Task: estimate the ML-r2SCAN result for an orthorhombic Sr$_3$MnTiO$_7$(010) slab (Cmcm).
Answer: ionization potential 3.79 eV

Task: estimate the ML-r2SCAN result for a triclinic Li$_9$CrN$_5$(011) slab (P$\bar{1}$).
Answer: ionization potential 2.89 eV

Q: What does ML-r2SCAN+rVV10 give for the (001) surface plane of triclinic KCdGeAs2 (P-1)?
A: The ionization potential is 2.78 eV.

Task: estimate the ML-r2SCAN+rVV10 result for the (101) surface of LaB3S6 (P21/m).
Answer: ionization potential 5.95 eV

Task: estimate the ML-r2SCAN+rVV10 result for a trigonal SrPb$_2$TeSe$_2$(01$\bar{1}$2) slab (P$\bar{3}$m1).
Answer: ionization potential 4.59 eV

Q: What does ML-r2SCAN give for a monoclinic RhSiTe(100) slab (P2$_1$/c)?
A: The ionization potential is 5.30 eV.

Q: What does ML-r2SCAN give for the (10-10) surface of KAlC (P63mc)?
A: The ionization potential is 1.68 eV.

Task: estimate the ML-r2SCAN result for the (13-41) surface of B2S3 (R3).
Answer: ionization potential 6.33 eV